# Output of a DFT surrogate for real and hypothetical materials

A (0 0 1) slab of Y4Cu3P8 (yttrium copper phosphide) (P-42m, no. 111) was studied in ML-r2SCAN, where its surface energy equals 1.06 J/m2.
Within ML-r2SCAN+rVV10, the (010) surface of CsBiTe2 (C2/c) is found to have a surface energy of 0.19 J/m2.